ML-DFT (r2SCAN) gives GeRuO3 in Pmma a states at Fermi level of 0.26 per eV per atom.

ML-r²SCAN, of the electrons alone, at long wavelengths gives Sm6MgGe2S14 in No. 143 a birefringence of 0.01.

ML-DFT (r2SCAN) gives CoPd6Al in No. 123 a longitudinal sound speed of 4.9 km/s.

ML-DFT (r2SCAN) gives MnMgAuGa in No. 47 an interband ε2 (0.75 eV) of 49.